At the ML-r2SCAN+rVV10 level, tetragonal Cd<sub>2</sub>In<sub>4</sub>CoAg<sub>2</sub>Se<sub>10</sub> (I-4) shows an electron band mass of 0.117 m0.

At the ML-DFT-HSE06 level, orthorhombic Ga<sub>2</sub>SiO<sub>5</sub> (Cmc2<sub>1</sub>) shows an optical permittivity ε<sub>opt</sub> of 2.86.

According to ML-r2SCAN+rVV10, monoclinic CaSb<sub>3</sub> (C2/m) (remark: without LO-TO splitting) has a maximum zone-center phonon frequency (no LO-TO splitting) of 190 1/cm.

At the ML-DFT-r2SCAN level, a (013) slab of orthorhombic BaRu<sub>2</sub>P<sub>2</sub> (Fddd) shows a γ<sub>surf</sub> of 1.13 J/m2.

According to ML-r2SCAN+rVV10, amorphous 54ZnO–25SnO<sub>2</sub>–21GeO<sub>2</sub> (mol%) (remark: a learned potential made the glass) has a formation energy per atom of -1.67 eV/atom.

At the ML-r2SCAN with hybrid band edges level, the amorphous InTaO<sub>4</sub>/4H-SiC insulator-semiconductor interface (remark: a learned potential made the glass; this method failed a lab check) shows a CBO (InTaO<sub>4</sub> relative to 4H-SiC) of -0.61 eV.

According to ML-DFT-r2SCAN, amorphous 39.8SiO<sub>2</sub>–36SrO–13.7Ta<sub>2</sub>O<sub>5</sub>–10.6Al<sub>2</sub>O<sub>3</sub> (mol%) (remark: a learned potential made the glass) has a formation energy per atom of -3.12 eV/atom.

According to ML-DFT-r2SCAN, a (11-20) slab of hexagonal Sr<sub>4</sub>MgZn<sub>4</sub> (P6<sub>3</sub>cm) has a DFT-r2SCAN adsorption energy of atomic hydrogen of -0.62 eV.

At the ML-r2SCAN with HSE06 band edges level, a H interstitial in monoclinic Cu<sub>2</sub>Al<sub>2</sub>TeS<sub>3</sub> (C2) (growth conditions giving the lowest defect formation energy) (remark: further charges may be stable) shows a formation energy ΔE<sub>f</sub> with the Fermi level at the center of the bandgap of 1.66 eV.

According to ML-r2SCAN+rVV10, monoclinic Tl<sub>5</sub>I<sub>2</sub>Cl<sub>3</sub> (C2/m) has a formation enthalpy of -0.98 eV/atom.

According to ML-r2SCAN+U, a pair of Ga_Mo and Mo_Ga antisite defects in triclinic Ga<sub>2</sub>MoO<sub>5</sub> (P-1) (charge: 0) has a formation energy of a close antisite pair of 1.00 eV.

At the ML-r2SCAN+rVV10 with HSE06 band edges level, a trigonal ZrTe<sub>2</sub> (0001)/monoclinic Ga<sub>2</sub>O<sub>3</sub> (100) stack (remark: this method failed a lab check) shows an n-type Schottky barrier height of 1.19 eV.

According to ML-r2SCAN+rVV10, W (111) (Pm-3n) grown on tetragonal CuInS<sub>2</sub> (101) (remark: this method failed a lab check) has a work of interfacial separation of 3.28 J/m2.

According to ML-DFT-r2SCAN, the HfIr<sub>3</sub>/6H-SiC (0001) metal-semiconductor junction has an interfacial energy σ of 1.35 J/m2.

At the ML-DFT-r2SCAN level, amorphous Ni<sub>57</sub>Zr<sub>24</sub>Nb<sub>19</sub> alloy (remark: a learned potential made the glass) shows a formation energy per atom of -0.22 eV/atom.

At the ML-r2SCAN+rVV10 level, monoclinic Sr<sub>2</sub>InCo<sub>4</sub>S<sub>4</sub>Cl<sub>5</sub> (P2<sub>1</sub>/c) shows a predicted electronic band gap of 0.89 eV.